1. Cs₄HfCd₂Si₂Te₅O₈ in P3̄m1, #164, (101̄3) surface plane: ML-r2SCAN+rVV10 ionization energy 3.7 eV
2. Li2TiF6 in P-31c, (0001) surface: ML-r2SCAN ionization energy 10.1 eV
3. AgCuReCl6 in P21, (001) surface: ML-r2SCAN+rVV10 ionization energy 6.3 eV
4. Bi2Ga4O9 in P-1, (011) surface: ML-r2SCAN ionization energy 6.2 eV
5. Cs₂MoS₄ in Pnma, #62, (001) surface plane: ML-r2SCAN+rVV10 ionization energy 5.1 eV
6. AcFeO₃ in Pm3̄m, #221, (110) surface plane: ML-r2SCAN+U ionization energy 5.8 eV
7. LiCuSi₂B₁₂ in Cc, #9, (010) surface plane: ML-r2SCAN ionization energy 4.5 eV
8. Cs₂Cu₂ThSe₄ in Pbam, #55, (110) surface plane: ML-r2SCAN ionization energy 3.5 eV